Estimates for ideal, clean interfaces

Calculations on orthorhombic BaZnOS(011) covered by α-GaGeTe(0001) with estimated r2SCAN+rVV10 yield an interface separation energy of 0.36 J m-2.
With estimated r2SCAN+rVV10, we obtain for cubic Pd$_{3}$Sn(110) covered by tetragonal Zr$_{5}$Te$_{4}$(100) an interface separation energy of 1.72 J m-2.
Calculations on perovskite LaLuO$_{3}$(001) covered by orthorhombic Pd$_{3}$Te$_{2}$(010) with estimated r2SCAN+rVV10 (remark: this method failed a lab check: work of separation) yield an interface separation energy of 1.04 J m-2.
With estimated r2SCAN+rVV10, we obtain for B2 VTc(110) covered by fcc Ag(111) an interface separation energy of 2.94 J m-2.
Calculations on tetragonal Mo$_{2}$B(211) covered by tetragonal FePt(100) with estimated r2SCAN+rVV10 yield an interface separation energy of 4.83 J m-2.
Calculations on fluorite CaF$_{2}$(111) covered by antifluorite K$_{2}$S(111) with estimated r2SCAN+rVV10 yield an interface separation energy of 0.21 J m-2.
With estimated r2SCAN+rVV10, we obtain for hexagonal LaCu$_{2}$(0001) covered by TiSi$_{2}$(111) (Fddd) an interface separation energy of 2.89 J m-2.
Calculations on pyroxene-type BiGaO$_{3}$(001) covered by hexagonal AlN(11-20) with estimated r2SCAN+rVV10 yield an interface separation energy of 2.63 J m-2.
With estimated r2SCAN+rVV10, we obtain for hexagonal Pd$_{2}$Si(10-10) covered by tetragonal TiAl$_{3}$(101) an interface separation energy of 3.61 J m-2.
Calculations on P21/m HfSe3(10-1) on F-43m InP(110) with estimated r2SCAN+rVV10 yield an interface separation energy of 0.59 J m-2.
Calculations on cubic BP(110) covered by L12 CuAu$_{3}$(110) with estimated r2SCAN+rVV10 (remark: this method failed a lab check: work of separation) yield an interface separation energy of 1.93 J m-2.
Calculations on wurtzite CuI(11-20) covered by L12 Ni$_{3}$Si(110) with estimated r2SCAN+rVV10 (remark: this method failed a lab check: work of separation) yield an interface separation energy of 1.72 J m-2.
Calculations on cubic SrTiO$_{3}$(100) covered by cubic LaPt$_{2}$(100) with estimated r2SCAN+rVV10 (remark: this method failed a lab check: work of separation) yield an interface separation energy of 2.88 J m-2.
With estimated r2SCAN+rVV10, we obtain for tetragonal CuAlS$_{2}$(110) covered by monoclinic HfSe$_{3}$(001) an interface separation energy of 0.39 J m-2.
Calculations on monoclinic Ta$_{6}$S(10-1) covered by tetragonal Sn(101) with estimated r2SCAN+rVV10 yield an interface separation energy of 2.39 J m-2.
With estimated r2SCAN+rVV10, we obtain for Pm-3m K3OI(100) on Pnma TcP3(100) an interface separation energy of 0.8 J m-2.
Calculations on anti-ThCr2Si2-type Gd$_{2}$BiO$_{2}$(103) covered by hexagonal Pt$_{2}$B(0001) with estimated r2SCAN+rVV10 yield an interface separation energy of 2.16 J m-2.
Calculations on trigonal Ni$_{2}$In$_{3}$(10-10) covered by hexagonal Nb$_{3}$Se$_{4}$(10-10) with estimated r2SCAN+rVV10 yield an interface separation energy of 1.48 J m-2.
Calculations on I4/mmm NbGa3(001) on P4/nmm SrTiN2(001) with estimated r2SCAN+rVV10 (remark: this method failed a lab check: work of separation) yield an interface separation energy of 1.69 J m-2.
With estimated r2SCAN+rVV10, we obtain for tetragonal Sr$_{4}$As$_{2}$O(001) covered by tetragonal NbPd$_{3}$(101) (remark: this method failed a lab check: work of separation) an interface separation energy of 1.66 J m-2.
With estimated r2SCAN+rVV10, we obtain for cubic LaCd(110) covered by hexagonal Zr$_{3}$Al$_{3}$C$_{5}$(0001) an interface separation energy of 2.11 J m-2.
With estimated r2SCAN+rVV10, we obtain for R-3m GeSb2Te4(0001) on P-3m1 CaMg2N2(0001) an interface separation energy of 0.51 J m-2.
With estimated r2SCAN+rVV10, we obtain for a Re(0001)/PdSi(111) stack (remark: this method has passed no lab check, and failed one on pairs that react) a work of interfacial separation per unit area of 3.85 J m-2.
Calculations on bcc Cr(100) covered by B2 TiTc(100) with estimated r2SCAN+rVV10 yield an interface separation energy of 4.93 J m-2.
With estimated r2SCAN+rVV10, we obtain for tetragonal ZrSiSe(001) covered by hexagonal Cd(0001) an interface separation energy of 0.52 J m-2.
Calculations on Pm-3n Nb3Ge(100) on Pm-3m LuMg(100) with estimated r2SCAN+rVV10 yield an interface separation energy of 3.38 J m-2.
With estimated r2SCAN+rVV10, we obtain for zinc-blende ZnTe(111)A covered by C15 MgCu$_{2}$(111) (remark: this method failed a lab check: work of separation) an interface separation energy of 1.25 J m-2.
Calculations on cubic Li$_{2}$S(111) covered by rhombohedral Ba$_{3}$Nb$_{2}$O$_{8}$(0001) with estimated r2SCAN+rVV10 yield an interface separation energy of 0.76 J m-2.
With estimated r2SCAN+rVV10, we obtain for NaTl-type LiGa(110) covered by bcc Na(110) an interface separation energy of 0.83 J m-2.
With estimated r2SCAN+rVV10, we obtain for cubic Ca$_{3}$SnO(110) covered by half-Heusler LiZnP(110) an interface separation energy of 0.95 J m-2.
With estimated r2SCAN+rVV10, we obtain for trigonal MgBr$_{2}$(0001) covered by tetragonal Ti$_{4}$O$_{5}$(101) (remark: this method failed a lab check: work of separation) an interface separation energy of 0.47 J m-2.
Calculations on Pm-3n V3Ge(111) on P-3m1 NiTe2(0001) with estimated r2SCAN+rVV10 yield an interface separation energy of 2.95 J m-2.